Machine-learning estimates, not calculations

Calculations on YPt3(100) grown on zirconium tritelluride (001) with ML-predicted r2SCAN+rVV10 yield a work of separation of 1.67 J/m². Calculations on F-43m SiGe(110) on R-3m Ba2NF(10-14) with ML-predicted r2SCAN+rVV10 yield a work of separation of 1.38 J/m².